compound & space group & method & remark & highest optical phonon frequency at Γ [cm-1] \\
\hline
triclinic Cs$_3$TeMo$_2$ClO$_9$ & P$\bar{1}$, triclinic & ML-r2SCAN & without LO-TO splitting & 937 \\